{"formula": "Lu2SSe", "sg": "P63/mmc", "case": "selenium vacancy migration, path: the easiest", "xc": "ML-r2SCAN on a learned potential's paths", "migration energy [eV]": 2.49}
{"formula": "C7H15ClN2O", "sg": "P21", "case": "N migration by the vacancy mechanism, charge: 1, path: the easiest", "xc": "ML-HSE06 on a learned potential's paths", "migration energy [eV]": 1.14}
{"formula": "Sc2Se3", "sg": "Fddd", "case": "scandium diffusing interstitially, ion charge: 3, path: the easiest", "xc": "ML-r2SCAN+rVV10 on a learned potential's paths", "migration energy [eV]": 2.05}
{"formula": "TiO(NO3)2", "sg": "Imm2", "case": "nitrogen vacancy migration, ion charge: 3, path: the easiest", "xc": "ML-r2SCAN+U on a learned potential's paths", "migration energy [eV]": 1.32}
{"formula": "YMg9Zn3", "sg": "C2/m", "case": "magnesium diffusing interstitially, path: the easiest", "xc": "ML-r2SCAN on a learned potential's paths", "migration energy [eV]": 0.13}
{"formula": "thortveitite-type In2Si2O7", "case": "indium vacancy migration, ion charge: 3, path: the easiest", "xc": "ML-r2SCAN on a learned potential's paths", "migration energy [eV]": 1.95}
{"formula": "HfTe2", "sg": "P-3m1", "case": "tellurium vacancy migration, path: the easiest", "xc": "ML-r2SCAN+rVV10 on a learned potential's paths", "migration energy [eV]": 1.64}
{"formula": "SrGa2O4", "sg": "P21", "case": "strontium diffusing interstitially, ion charge: 2, path: the easiest", "xc": "ML-HSE06 on a learned potential's paths", "migration energy [eV]": 0.78}
{"formula": "Zr", "sg": "Immm", "case": "zirconium vacancy migration, path: the easiest", "xc": "ML-r2SCAN on a learned potential's paths", "migration energy [eV]": 0.49}
{"formula": "Rb2TeO4", "sg": "I4/mmm", "case": "Rb migration by the interstitial mechanism, charge: 1, path: the easiest", "xc": "ML-HSE06 on a learned potential's paths", "migration energy [eV]": 0.29}
{"formula": "Lu2O2(CH2)", "sg": "P-3m1", "case": "oxygen vacancy migration, ion charge: -2, path: the easiest", "xc": "ML-r2SCAN on a learned potential's paths", "migration energy [eV]": 1.09}
{"formula": "RuGe", "sg": "P213", "case": "ruthenium diffusing interstitially, path: the easiest", "xc": "ML-r2SCAN on a learned potential's paths", "migration energy [eV]": 0.80}